Estimates, from a fitted model

# ML-estimated enthalpy of formation [eV/atom]; ML-estimated volume per atom [Å³]; ML-estimated coefficient of thermal conductivity [W/(m K)]; ML-estimated elastic modulus E [GPa]; ML-estimated bulk modulus [GPa]
H3 Sm1 = -0.61 10.3 5.3 114 78
N1 Sb1 = 0.20 16.9 12 102 51
FeBi25S39 = -0.32 25 0.8 47.7 36.3
Na1 S1 Tl1 = -0.76 26 0.9 25.8 19.9
F21 Hf4 Rb5 = -3.8 16.6 1.5 39.6 29.5
Bi2 Cd1 O13 P6 = -2.0 15.4 1.7 55 38.1
Br1 N3 = 0.68 21 2.5 12.4 8.0
As2 Ga1 = -0.28 23 5.4 84 53